A fitted model's guesses for possibly hypothetical materials (not calculations)

With an ML model of a dielectric-dependent hybrid + SOC, we obtain for the interface of La0.5Bi0.5Al0.25Sc0.75O3 with calcium stannate, (001) orientation, at the in-plane lattice constant of YInO3 (remark: this method failed a lab check) an electron barrier from the first layer into the second of -0.47 eV.
With an ML model of a dielectric-dependent hybrid + SOC, we obtain for β-In0.25Ga1.75O3/β-AlGaO3 on β-Al0.5Ga1.5O3(001) (remark: this method failed a lab check) an electron barrier from the first layer into the second of 1.14 eV.
Calculations on the interface of Ba0.5Ca0.5HfO3 with sodium antimonate, (001) orientation, at the in-plane lattice constant of La0.5Bi0.5Al0.25In0.75O3 with an ML model of a dielectric-dependent hybrid + SOC (remark: this method failed a lab check) yield an electron barrier from the first layer into the second of -3.39 eV.
Calculations on the interface of β-Al0.75Ga1.25O3 with β-Al0.5In0.25Ga1.25O3, (010) orientation, at the in-plane lattice constant of β-Al1.25In0.25Ga0.5O3 with an ML model of a dielectric-dependent hybrid + SOC (remark: this method failed a lab check) yield an electron barrier from the first layer into the second of -0.60 eV.
Calculations on the interface of calcium stannate with strontium stannate, (001) orientation, at the in-plane lattice constant of SrSnO3 with an ML model of a dielectric-dependent hybrid + SOC (remark: this method failed a lab check) yield an electron barrier from the first layer into the second of -0.26 eV.
Calculations on the interface of β-Al0.75Ga1.25O3 with β-AlIn0.5Ga0.5O3, (010) orientation, at the in-plane lattice constant of β-Al0.75Ga1.25O3 with an ML model of a dielectric-dependent hybrid + SOC (remark: this method failed a lab check) yield an electron barrier from the first layer into the second of -0.87 eV.
Calculations on SrTiO3/PbSn0.5Ti0.5O3 on BaTiO3(001) with an ML model of a dielectric-dependent hybrid + SOC (remark: this method failed a lab check) yield an electron barrier from the first layer into the second of 0.35 eV.
With an ML model of a dielectric-dependent hybrid + SOC, we obtain for the interface of Ca0.5Pb0.5HfO3 with strontium hafnate, (001) orientation, at the in-plane lattice constant of LaInO3 (remark: this method failed a lab check) an electron barrier from the first layer into the second of 0.53 eV.
With an ML model of a dielectric-dependent hybrid + SOC, we obtain for the interface of La0.5Y0.5Al0.25Sc0.75O3 with strontium stannate, (001) orientation, at the in-plane lattice constant of PbSnO3 (remark: this method failed a lab check) an electron barrier from the first layer into the second of -2.68 eV.
Calculations on the interface of La0.5Bi0.5ScO3 with strontium zirconate, (001) orientation, at the in-plane lattice constant of La0.5Y0.5ScO3 with an ML model of a dielectric-dependent hybrid + SOC (remark: this method failed a lab check) yield an electron barrier from the first layer into the second of 0.83 eV.
Calculations on the interface of β-Al0.75In0.25GaO3 with β-Al1.25Ga0.75O3, (001) orientation, at the in-plane lattice constant of β-Al1.5Ga0.5O3 with an ML model of a dielectric-dependent hybrid + SOC (remark: this method failed a lab check) yield an electron barrier from the first layer into the second of 0.83 eV.
Calculations on the interface of β-Al0.75Ga1.25O3 with β-Al1.5In0.5O3, (010) orientation, at the in-plane lattice constant of β-Al0.5Ga1.5O3 with an ML model of a dielectric-dependent hybrid + SOC (remark: this method failed a lab check) yield an electron barrier from the first layer into the second of -0.04 eV.
Calculations on the interface of β-AlGaO3 with β-Ga2O3, (010) orientation, at the in-plane lattice constant of β-Al0.5Ga1.5O3 with an ML model of a dielectric-dependent hybrid + SOC (remark: this method failed a lab check) yield an electron barrier from the first layer into the second of -1.12 eV.
Calculations on KTaO3/AgTaO3 on BaZrO3(001) with an ML model of a dielectric-dependent hybrid + SOC (remark: this method failed a lab check) yield an electron barrier from the first layer into the second of 0.07 eV.
With an ML model of a dielectric-dependent hybrid + SOC, we obtain for the interface of Sr0.5Ca0.5SnO3 with strontium stannate, (001) orientation, at the in-plane lattice constant of K0.5Ag0.5TaO3 (remark: this method failed a lab check) an electron barrier from the first layer into the second of -0.19 eV.
With an ML model of a dielectric-dependent hybrid + SOC, we obtain for β-In0.25Ga1.75O3/β-AlGaO3 on β-AlGaO3(001) (remark: this method failed a lab check) an electron barrier from the first layer into the second of 1.23 eV.
Calculations on the interface of β-Al0.5Ga1.5O3 with β-Al0.25In0.25Ga1.5O3, (−201) orientation, at the in-plane lattice constant of β-Al1.25In0.25Ga0.5O3 with an ML model of a dielectric-dependent hybrid + SOC (remark: this method failed a lab check) yield an electron barrier from the first layer into the second of -0.25 eV.
With an ML model of a dielectric-dependent hybrid + SOC, we obtain for the interface of SrSn0.75Ge0.25O3 with NaTa0.5Nb0.5O3, (001) orientation, at the in-plane lattice constant of SrTiO3 (remark: this method failed a lab check) an electron barrier from the first layer into the second of -0.10 eV.
With an ML model of a dielectric-dependent hybrid + SOC, we obtain for the interface of lead titanate with potassium niobate, (001) orientation, at the in-plane lattice constant of Sr0.5Pb0.5TiO3 (remark: this method failed a lab check) an electron barrier from the first layer into the second of -0.52 eV.
With an ML model of a dielectric-dependent hybrid + SOC, we obtain for the interface of strontium zirconate with potassium niobate, (001) orientation, at the in-plane lattice constant of CaHf0.5Sn0.5O3 (remark: this method failed a lab check) an electron barrier from the first layer into the second of -2.52 eV.
With an ML model of a dielectric-dependent hybrid + SOC, we obtain for the interface of bismuth scandate with strontium titanate, (001) orientation, at the in-plane lattice constant of Ba0.5Sr0.5ZrO3 (remark: this method failed a lab check) an electron barrier from the first layer into the second of -0.45 eV.
With an ML model of a dielectric-dependent hybrid + SOC, we obtain for β-Al1.5In0.5O3/β-Ga2O3 on β-Al0.75Ga1.25O3(−201) (remark: this method failed a lab check) an electron barrier from the first layer into the second of -0.95 eV.
Calculations on NaNbO3/Sr0.5Ca0.5Hf0.5Sn0.5O3 on SrTiO3(001) with an ML model of a dielectric-dependent hybrid + SOC (remark: this method failed a lab check) yield an electron barrier from the first layer into the second of 3.02 eV.
Calculations on the interface of lanthanum lutetium oxide with Ba0.5Sr0.5TiO3, (001) orientation, at the in-plane lattice constant of SrZr0.25Sn0.75O3 with an ML model of a dielectric-dependent hybrid + SOC (remark: this method failed a lab check) yield an electron barrier from the first layer into the second of -3.45 eV.